These calculated values have been blurred a little, so none is exact.

For the Si0.75Ge0.25/Si(001) heterostructure with an interfacial Ge or Si atom replaced by B (at a coverage of 0.84 × 10¹⁴ atoms cm⁻²) (remark: the alloy is an ordered stand-in), the approximate DFT (r2SCAN) ΔE_seg (bulk Si → interface) is about -0.09 eV.
Note that the approximate DFT (r2SCAN) interfacial segregation energy relative to bulk In0.5Al0.5As for Te substituting for As or P at the In0.5Al0.5As/InP(001) interface (at a coverage of 1.43 × 10¹⁴ atoms cm⁻²) is about -0.09 eV.
The approximate DFT (r2SCAN) prediction for the interfacial segregation energy relative to bulk GaAs of Sc in place of Al or Ga at the interface of AlAs on GaAs(001) (1.56×10¹⁴ per cm²) is -0.1 eV.
Within the approximate DFT (r2SCAN) approximation, the interfacial segregation energy relative to bulk In0.5Al0.5As for substitutional N on the As site at the In0.5Al0.5As/In0.5Ga0.5As(001) interface (at a coverage of 1.44 × 10¹⁴ atoms cm⁻²) takes the value about -0.11 eV.
